Estimates, from a fitted model

The ML-estimated hardness shown by Ti₃MnC is 23 gigapascals.
The ML-estimated hardness of Ce3DyB7Rh12 is usually quoted as 24.9 gigapascals.
Near room temperature, the ML-estimated hardness of Si₅N₆ (Cmmm) is 29.6 GPa.